Estimates for ideal, clean interfaces

ML-r²SCAN+rVV10 gives P63/mmc Ti(0001) on I4/mmm Sr3Ti2O7(001) (remark: this method failed a lab check: work of separation) a work of interfacial separation of 1.89 J m⁻².

ML-r²SCAN+rVV10 gives the BaSnF6(01-12) (R-3)/BeSiN2(010) (Pna21) interface a work of interfacial separation of 1.74 J m⁻².

ML-r²SCAN+rVV10 gives P42/mnm TaO2(110) on R-3m SrSn2As2(0001) a work of interfacial separation of 0.6 J m⁻².

ML-r²SCAN+rVV10 predicts that a C2/m Sr$_2$Ru$_3$O$_{10}$ (10$\bar{1}$)/Fm$\bar{3}$m Co$_2$MnSi (110) junction has a work of interfacial separation of 3.09 J m⁻².

ML-r²SCAN+rVV10 predicts that Im-3m Ir3Ge7(100) on Pm-3m PaIr3(100) has a work of interfacial separation of 4.05 J m⁻².

ML-r²SCAN+rVV10 gives a P6/mmm BaAg$_5$ (11$\bar{2}$1)/R$\bar{3}$m Bi (01$\bar{1}$2) junction a work of interfacial separation of 1.14 J m⁻².

ML-r²SCAN+rVV10 predicts that a R$\bar{3}$m RbHoSe$_2$ (11$\bar{2}$0)/P6$_3$mc CdSe (10$\bar{1}$0) junction has a work of interfacial separation of 0.58 J m⁻².

ML-r²SCAN+rVV10 gives Na(110) on Y2SiO5(−111) (X2 oxyorthosilicate structure) (remark: this method failed a lab check: a work of adhesion's change between two substrates) a work of separation (WoS) of 0.79 J m⁻².

ML-r²SCAN+rVV10 gives a P2$_1$2$_1$2 Pd$_7$Se$_4$ (010)/Fd$\bar{3}$m LaNi$_2$ (110) junction a work of interfacial separation of 3.36 J m⁻².

ML-r²SCAN+rVV10 predicts that a Fm$\bar{3}$m TaC (100)/F$\bar{4}$3m InAs (100) junction (remark: this method failed a lab check: work of separation) has a work of interfacial separation of 1.22 J m⁻².

ML-r²SCAN+rVV10 gives a Pm$\bar{3}$m NbRh$_3$ (100)/Fm$\bar{3}$m Ir (100) junction a work of interfacial separation of 7.36 J m⁻².

ML-r²SCAN+rVV10 predicts that a Pm$\bar{3}$m TiIr$_3$ (110)/P$\bar{4}$m2 HgCdTe$_2$ (112) [zincblende (110)] junction (remark: this method failed a lab check: work of separation) has a work of interfacial separation of 2.22 J m⁻².

ML-r²SCAN+rVV10 gives a Fm$\bar{3}$m Ir (110)/I4/mcm Ta$_2$Ni (110) junction a work of interfacial separation of 6.83 J m⁻².

ML-r²SCAN+rVV10 predicts that Fdd2 PtF4(010) on P63/mmc BaNiO3(10-10) has a work of interfacial separation of 1.1 J m⁻².

ML-r²SCAN+rVV10 predicts that a Pna2$_1$ MgGeN$_2$ (100)/R3m GeTe (11$\bar{2}$0) junction has a work of interfacial separation of 0.92 J m⁻².

ML-r²SCAN+rVV10 predicts that a Pna2$_1$ ZnGeN$_2$ (010)/Pna2$_1$ MgGeN$_2$ (010) junction has a work of interfacial separation of 3.86 J m⁻².